Machine-learning estimates, not calculations

crystal, space group, system, functional, remark, result
β-Ga2O3, C2/m, interstitial H next to interstitial Mn, ML-predicted HSE06, shallow levels aren't counted, +2/+1 level relative to the VBM 3.24 eV
"Hf0.5Zr0.5O2 in hafnia's polar orthorhombic form, with Hf and Zr in alternate (001) planes", -, indium at a hafnium site paired with tungsten in place of one hafnium atom, ML-HSE06, shallow levels aren't counted, 0/-1 ionization level above the VBM 3.66 eV
MgO, Fm-3m, nearest-neighbor pair of titanium in place of one magnesium atom and strontium replacing a magnesium atom, estimated HSE06, shallow levels aren't counted, "+2/+1 level, VBM-referenced 3.12 eV"
diamond, -, interstitial Cr atom directly beside a vacancy left by a missing C atom, surrogate HSE06, shallow levels aren't counted, -1/-2 level relative to the VBM 5.21 eV
monoclinic HfO2, -, La_Hf-P_O complex, ML-estimated HSE06, shallow levels aren't counted, ε(+6/+4) above the valence band maximum 1.28 eV
β-Si3N4, P63/m, complex of Ag replacing a Si atom and a V_N vacancy, ML-HSE06, shallow levels aren't counted, position of the +2/0 level above the VBM 0.73 eV
4H-SiC, -, "extra, interstitial Cl atom next to an extra, interstitial F atom", ML-estimated HSE06, shallow levels aren't counted, location of ε(0/-2) above the valence band edge 2.88 eV
orthorhombic Si2N2O, -, Ge_Si substitutional defect paired with one Cu atom in place of a host Si atom at nearest-neighbour distance, estimated HSE06, shallow levels aren't counted, location of ε(-3/-5) above the valence band edge 6.39 eV
wurtzite AlN, -, complex of the Mn-on-Al substitution and the N interstitial at nearest-neighbour separation, ML-predicted HSE06, shallow levels aren't counted, 0/-1 thermodynamic level (from VBM) 2.77 eV
bixbyite Sc2O3, -, C on the Sc sublattice and substitutional Ag on the Sc site on neighbouring sites, ML-HSE06, shallow levels aren't counted, E(+3/+2) − E_VBM 0.1 eV
quartz (SiO2), P3221, Lu_Si-N_O complex, surrogate HSE06, shallow levels aren't counted, ε(0/-1) − E_V 3.48 eV
hexagonal La2O3, P-3m1, nearest-neighbor pair of a N_i interstitial and Te at an O site, ML-predicted HSE06, shallow levels aren't counted, transition level above valence band (+4/+3) 1.36 eV
HfSiO4, I41/amd, complex of substitutional Al on the Si site and the Na_Si substitutional defect at nearest-neighbour separation, estimated HSE06, shallow levels aren't counted, energy of the -1/-2 transition above the valence band top 1.82 eV
Si-I, -, Mn atom at an interstitial site beside a Co_i interstitial, ML-HSE06, shallow levels aren't counted, thermodynamic charge transition level (+1/0) from the valence band 0.81 eV
2H-WSe2, P63/mmc, Zr at a site normally held by W with P occupying one Se site as its nearest neighbour, ML-estimated HSE06, shallow levels aren't counted, ε(-1/-2) referenced to the valence band edge 0.67 eV
wurtzite ZnO, P63mc, Ge on Zn's site next to interstitial Na, estimated HSE06, shallow levels aren't counted, position of the +3/+1 level above the VBM 1.9 eV